formula & method & remark & electron barrier from the first layer into the second [eV] \\
\hline
Hg0.125Mg0.875Se/In0.25Ga0.75As0.25Sb0.75 on InP(110) & ML-HSE06 + SOC & this method failed a lab check & -0.05 \\
junction between gallium antimonide and In0.625Ga0.375As on InP(001) & ML-HSE06 + SOC & this method failed a lab check & -0.94 \\
junction between Hg0.125Mg0.875Te and CdS0.25Te0.75 on CdTe(001) & ML-HSE06 + SOC & this method failed a lab check & -0.90 \\
Ge/ZnSe0.375Te0.625 on GaAs(001) & ML-HSE06 + SOC & this method failed a lab check & 0.42 \\
GaN/In0.25Al0.5625Ga0.1875As0.3125Sb0.6875 on InP(001) & ML-HSE06 + SOC & this method failed a lab check & 0.56 \\
Al0.6875Ga0.3125Sb/Al0.9375Ga0.0625As0.0625Sb0.9375 on InP(001) & ML-HSE06 + SOC & this method failed a lab check & -0.05 \\
junction between GaAs0.5Sb0.5 and Zn0.375Mg0.625Se on GaAs0.4375Sb0.5625(001) & ML-HSE06 + SOC & this method failed a lab check & 0.34 \\
junction between Si0.53125Ge0.46875 and Si0.71875Ge0.21875Sn0.0625 on Si0.25Ge0.75(110) & ML-HSE06 + SOC & this method failed a lab check & -0.10 \\
junction between indium phosphide and In0.5625Al0.125Ga0.3125P on InP(001) & ML-HSE06 + SOC & this method failed a lab check & 0.25 \\
junction between cadmium telluride and Cd0.875Mg0.125Te on MgTe(001) & ML-HSE06 + SOC & this method failed a lab check & 0.10 \\
Al0.5Ga0.5P/AlP on GaP(001) & ML-HSE06 + SOC & this method failed a lab check & -0.31 \\
In0.5625Ga0.4375As0.75Sb0.25/Al0.5625Ga0.4375As on InAs(001) & ML-HSE06 + SOC & this method failed a lab check & 0.60 \\
junction between Zn0.625Cd0.375S and Si0.90625Sn0.09375 on Si0.25Ge0.75(001) & ML-HSE06 + SOC & this method failed a lab check & -0.12 \\
junction between In0.125Ga0.875Sb and In0.125Al0.875As0.4375Sb0.5625 on AlSb(001) & ML-HSE06 + SOC & this method failed a lab check & 0.38 \\
junction between Al0.25Ga0.75Sb and aluminum antimonide on In0.85Ga0.15As(110) & ML-HSE06 + SOC & this method failed a lab check & 0.02 \\
junction between In0.5625Al0.1875Ga0.25As0.8125P0.1875 and Hg0.3125Cd0.5625Mg0.125S on InP(001) & ML-HSE06 + SOC & this method failed a lab check & -0.37 \\